Learned estimates of DFT results for real and hypothetical materials.

## MgHgBe2Se4 [I-42m], (001) surface, from the bulk band edges
ML-HSE06 hybrid DFT results
ionization energy: 6.2 eV

## KScSe2 [C2/c], (001) surface, from the bulk band edges
ML-HSE06 hybrid DFT results
ionization energy: 4.6 eV

## IrBaO$_{3}$Cl(210) surface [Pnma], from the bulk band edges
ML-r2SCAN meta-GGA results
ionization energy: 5.5 eV

## Mn$_{2}$V$_{2}$H$_{4}$WO$_{11}$(001) surface [P-1], from the bulk band edges
ML-HSE06 hybrid DFT results
ionization energy: 6.7 eV

## GeS$_{2}$(110) surface [Ibam], from the bulk band edges
ML-r2SCAN+rVV10 results
ionization energy: 6.5 eV

## SrCd$_{3}$Br$_{8}$ (strontium cadmium bromide) [R-3m], (11-20) slab, from the bulk band edges
ML-r2SCAN+rVV10 results
ionization energy: 7.2 eV

## TiVMoO$_{6}$ (titanium vanadium molybdenum oxide) [P4$_{2}$nm], (110) slab, from the bulk band edges
ML-r2SCAN+U results
ionization energy: 5.9 eV

## YNb$_{3}$O$_{6}$ (yttrium niobium oxide) [R-3c], (10-110) slab, from the bulk band edges
ML-HSE06 hybrid DFT results
ionization energy: 4.1 eV